Surrogate-model predictions

Crystal & Space group & Case & Functional & Remark & Result \\
\hline
Cu2O & Pn-3m & In migration by the interstitial mechanism, cuprite, charge +1 & ML-r2SCAN & - & migration barrier 0.4 eV \\
bulk hexagonal BN & - & F atom occupying a N site next to a Mg atom occupying a B site & estimated HSE06 & shallow levels aren't counted & (0/-1) level measured from the valence band maximum 4.18 eV \\
wurtzite AlN & - & nearest-neighbour pair of the Be_Al substitutional defect and substitutional As on the N site & estimated HSE06 & - & association energy for As_N(+2) + Be_Al(0) → As_N–Be_Al(+2) 2.57 eV \\
wurtzite GaN & - & Se_N-Ti_Ga pair & estimated HSE06 & - & binding energy evaluated at the conduction band's bottom 0.31 eV \\
beta-Si3N4 & - & arsenic at the nitrogen position neighboring vanadium in an interstitial position & surrogate HSE & - & complex binding energy (energy cost of separating the pair) for As_N^0 + vanadium_i^0 ⇌ (As_N–vanadium_i)^0 0.85 eV \\
Ge & - & diffusing Cu interstitials carrying total charge 0, diamond-cubic & surrogate r2SCAN & - & hopping barrier for long-range diffusion 0.1 eV \\
monoclinic HfO2 & - & Mn occupying one Hf site and one Ni atom in an interstitial position side by side & surrogate HSE06 & shallow levels aren't counted & ε(+1/0) measured down from the conduction band edge 3.39 eV \\
MgO & Fm-3m & Ge migration by the vacancy mechanism, rock-salt, on Mg's site, paired with a vacancy of Mg, charge -2 & surrogate r2SCAN & - & migration enthalpy 2.28 eV \\